Values estimated by a neural network (not first-principles results)

crystal, symmetry, functional, energy width ΔE of the hyperbolic window [eV]
BaMgZn, P21/c, ML-r2SCAN, 0.000